Machine-learning estimates, not calculations

estimated HSE06 gives Au_Si with a neighbouring V_Si [0] in Si (space group Fd-3m) (diamond-cubic) a diffusion barrier of 1.19 eV.
estimated r2SCAN predicts that Cr atom at an interstitial site [+2] in SnO2 (rutile) has a migration enthalpy of 0.78 eV.
ML-predicted r2SCAN predicts that the +2 state of mobile interstitial Mo in quartz-type GeO2 has a migration energy of 1.27 eV.
estimated HSE06 gives diffusing Be interstitials [+2] in CaF2 (space group Fm-3m) (fluorite-type) an activation energy for migration of 0.96 eV.